Provenance: each value below was estimated by a machine-learned model emulating the named method, and none was calculated or measured. Some random noise has been added.

For the impurity-modified work of separation for NiAl(110)/WSi₂(001) with Cr at 3.6 atoms per nm² between film and substrate (remark: not checked against measurements), the estimated r²SCAN value is 2.37 J m⁻².
Property: work of separation; system: CeO₂(111) coated with Pt(111), with 2.2 atoms/nm² of H at the boundary (remark: not checked against measurements); estimated r²SCAN value: 0.7 J m⁻².
As for Rh(111) in contact with CoSi(001) across an interface containing O at a dose of 1.4e15 cm^-2 (remark: not checked against measurements), the relaxed adhesion energy (work per area to split the interface, minimized over which surface keeps the impurity) with estimated r²SCAN comes out at about 1.0 J m⁻².
In the case of Ni(001) on TiN(001) with Cl at a dose of 5.0e14 cm^-2 between them (remark: not checked against measurements), the impurity-modified work of separation from estimated r²SCAN is about 0.4 J m⁻².
